Estimates, from a fitted model

# ML-estimated highest optical phonon frequency [cm⁻¹]; ML-estimated melting point [K]; ML-estimated enthalpy of formation [eV per atom]; ML-estimated heat conductivity [W/(cm K)]; ML-estimated bulk modulus K [gigapascals]
OsCs$_2$I$_6$ = 188, 745, -0.83, 0.0052, 11.6
Ir$_{0.97}$Te$_{0.03}$O$_2$ = 773, 1801, -0.85, 0.83, 294
CoPO$_3$ = 1124, 1319, -2.03, 0.0410, 89
TiCuBr$_6$ = 312, 532, -1.01, 0.0092, 11.4
GdCaH$_5$ = 1468, 1197, -0.62, 0.0357, 58